A fitted model's guesses for materials that may not exist (not simulated directly):

triclinic Rb$_3$Ti$_5$V$_3$O$_{19}$ (P$\bar{1}$, No. 2) by ML-r²SCANh → static k value 18
monoclinic CuGd$_4$S$_2$F$_4$Cl$_2$ (C2/m, No. 12) by ML-r²SCAN+rVV10 and HSE06 → static k value 13